amorphous lanthanum silicon tantalum oxynitride (La0.51Si0.37Ta0.12O0.921N0.589) by an ML model of a learned potential -> mass density 5.6 g/cm³
W2ZnO5 (space group #65), (Zn_O + O_Zn) defect complex, charge: 0 by ML-r2SCAN meta-GGA -> ΔE for site exchange of a nearby atom pair 5.5 eV
Ca2Nb2O7 (space group Fd-3m), Nb and Ca on each other's sites, charge: 0 by ML-r2SCAN+U -> ΔE for site exchange of a nearby atom pair 1.5 eV
amorphous zirconium hafnium aluminum oxynitride (Zr0.48Hf0.3Al0.22O1.698N0.128) by ML-r2SCAN+rVV10 (remark: a learned potential made the glass) -> E 147 GPa
Zn9ZrMg2 (space group #166) by ML-r2SCAN meta-GGA -> ΔEf -0.2 eV atom⁻¹
amorphous silicon scandium aluminum oxynitride (Si0.64Sc0.3Al0.06O0.968N0.568) by ML-HSE06 hybrid DFT (remark: a learned potential made the glass) -> estimated gap with tail states 4.2 eV
yttrium vanadate (YVO4) (space group #14), vanadium-on-Y antisite by ML-DD-RSH-CAM (remark: further charges may be stable) -> acceptor level (0/-1) above Ev 4.1 eV
a-As0.5Se0.26Te0.15Ge0.09 by an ML model of a learned potential -> mass density 4.6 g/cm³
hexagonal MoTe2(0001)/orthorhombic Ca2Si(100) heterojunction by ML-r2SCAN+rVV10 with HSE06 band edges -> valence-band offset (MoTe2 minus Ca2Si) -0.9 eV
InBa2Ge2 (space group #12) by ML-DFT (PBEsol) -> electrical resistivity at 300 K 135 uOhm cm
CoBa3Sb2S9(0001) slab (space group #194), from the bulk band edges by ML-r2SCAN+U -> ionization potential 5.0 eV
Co2CsAsCl8 (space group #99) by ML-r2SCAN+U+rVV10 -> ΔEf -1.1 eV atom⁻¹
Ti4InNiRu5Pt (space group P4/mmm) by ML-r2SCAN meta-GGA -> shear modulus μ 106 GPa
P21/m TiS3(001) on R-3m CuInO2(01-12) by ML-r2SCAN+rVV10 (remark: this method failed a lab check) -> W_sep 0.5 J/m2
GaInPd2Mg2 (space group #26) by ML-r2SCAN meta-GGA -> electrical resistivity at 300 K 13 uOhm cm
1L WSSe (Se side down) supported on ZrC(100) by ML-r2SCAN+rVV10 with HSE06 band edges (remark: this method failed a lab check) -> Ec − EF at the interface 0.7 eV